Surrogate-model predictions

## cubic TmAu (111)/orthorhombic BaCu2Se2 (101) junction
ML-r²SCAN+rVV10 results
remark: this method failed a lab check: work of separation
interfacial work of separation: 2.04 J/m²

## Li (110) deposited on V-terminated VB2 (0001)
ML-r²SCAN+rVV10 results
remark: this method has passed no lab check, and failed one on pairs that react
interfacial work of separation: 2.13 J/m²

## tetragonal Pd4Se (100)/tetragonal Cr5B3 (001) junction
ML-r²SCAN+rVV10 results
interfacial work of separation: 4.94 J/m²

## tetragonal Zr3Te (100)/cubic CoAl2O4 (100) junction
ML-r²SCAN+rVV10 results
remark: this method failed a lab check: work of separation
interfacial work of separation: 2.99 J/m²

## Cu (001) deposited on SrF2 (110)
ML-r²SCAN+rVV10 results
remark: this method failed a lab check: a work of adhesion's change between two substrates
interfacial work of separation: 0.44 J/m²

## I4/mmm BaO2(001) on P21/c SrNb2O6(010)
ML-r²SCAN+rVV10 results
interfacial work of separation: 0.67 J/m²

## W (110) [Pm-3n]/tetragonal AgInS2 (110) junction
ML-r²SCAN+rVV10 results
remark: this method failed a lab check: work of separation
interfacial work of separation: 2.8 J/m²

## cubic PaAs (100)/hexagonal YbSi2 (11-20) junction
ML-r²SCAN+rVV10 results
interfacial work of separation: 1.57 J/m²

## orthorhombic TaB (001)/hexagonal LaGa2 (10-11) junction
ML-r²SCAN+rVV10 results
interfacial work of separation: 2.77 J/m²

## Ir (001) deposited on N-terminated tungsten carbide-type TaN (0001)
ML-r²SCAN+rVV10 results
remark: this method has passed no lab check, and failed one on pairs that react
interfacial work of separation: 3.46 J/m²

## rhombohedral ScAlCO (10-11)/monoclinic MgGeO3 (110) junction
ML-r²SCAN+rVV10 results
interfacial work of separation: 1.37 J/m²

## P63/mmc InSe(0001) on R-3m Ba2NF(01-12)
ML-r²SCAN+rVV10 results
interfacial work of separation: 0.46 J/m²

## hexagonal ZrNi3 (0001)/orthorhombic Ge2ON2 (010) junction
ML-r²SCAN+rVV10 results
remark: this method failed a lab check: work of separation
interfacial work of separation: 3.29 J/m²

## hexagonal MoC (11-20)/TaN (10-10) [P-62m] junction
ML-r²SCAN+rVV10 results
interfacial work of separation: 6.81 J/m²

## cubic Ti3AlN (100)/cubic BeTe (100) junction
ML-r²SCAN+rVV10 results
remark: this method failed a lab check: work of separation
interfacial work of separation: 2 J/m²

## cubic BAs (111)B/cubic Li2O (111) junction
ML-r²SCAN+rVV10 results
interfacial work of separation: 1.84 J/m²